* Ca4(CO3)Cl6·H2O (P21/m), Cl–O antisite pair, charge: 0: ML-r²SCAN+rVV10 defect formation energy E_form of a closely spaced antisite pair 3.3 eV
* AlGa2Na3Se6 (I-4), Al–Ga antisite pair, charge: 0: ML-DFT-r2SCAN defect formation energy E_form of a closely spaced antisite pair 0.0 eV
* Ge4Lu6S17 (P2/c), Ge–Lu antisite pair, charge: 0: ML-DFT-r2SCAN defect formation energy E_form of a closely spaced antisite pair 1.7 eV
* Ti2SnSi (Amm2), Sn and Si on each other's sites, charge: 0: ML-DFT-r2SCAN defect formation energy E_form of a closely spaced antisite pair 0.3 eV
* In18Mg3Mo2 (Fd-3m), In–Mg antisite pair, charge: 0: ML-DFT-r2SCAN defect formation energy E_form of a closely spaced antisite pair 0.5 eV
* Cu2S6TeV3 (Pm), Cu–Te antisite pair, charge: 0: ML-DFT-r2SCAN defect formation energy E_form of a closely spaced antisite pair 1.6 eV
* Ba2GaGe2K2 (C2/m), K–Ga antisite pair, charge: 0: ML-DFT-r2SCAN defect formation energy E_form of a closely spaced antisite pair 1.4 eV
* Au2Ba8BiIn3Sr (P-4m2), Sr–Ba antisite pair, charge: 0: ML-DFT-r2SCAN defect formation energy E_form of a closely spaced antisite pair -0.2 eV